Q: What does ML-r2SCAN shifted to the HSE06 gap give for Li2Cu2HfS4 (No. 12)?
A: The long-wavelength refractive-index anisotropy is 0.3.